Machine-learning estimates, not calculations

According to surrogate DFT (r2SCAN), migration of the Ca_Sc–V_Sc pair in bixbyite scandium sesquioxide (space group No. 206) (charge state -4) has a migration barrier of 2.57 eV.